Predictions of a model fitted to DFT (not calculations).

melt-quenched amorphous Si₀.₅₆P₀.₃Al₀.₁₄O₂.₀₈ was studied in ML-r²SCAN+rVV10 (remark: a learned potential made the glass), where its mass per unit volume equals 2.32 g/cm3.
β-In0.25Ga1.75O3/β-AlGaO3 on β-AlGaO3(−201) was studied in an ML model of a dielectric-dependent hybrid with spin–orbit coupling (remark: this method failed a lab check), where its conduction band step from the first layer to the second layer equals 1.00 eV.
Vanadium diffusing interstitially in Cu1 O11 V4 in Cm, #8 (ion charge: 2, path: the easiest) was studied in ML-r²SCAN on a learned potential's paths, where its diffusion barrier equals 1.31 eV.
Within ML-r²SCAN+rVV10, amorphous Si67Al23Y10 oxynitride with 50% N (remark: a learned potential made the glass) is found to have a formation energy per atom (E_form) of -2.10 eV atom⁻¹.